formula & space group & theory & bulk modulus [GPa] \\
\hline
Zr7Ti14Ge9As18Pd27 & P-4n2 & ML-r²SCAN & 145 \\
BaCoO2Br & Cmcm & ML-r2SCAN+U & 45 \\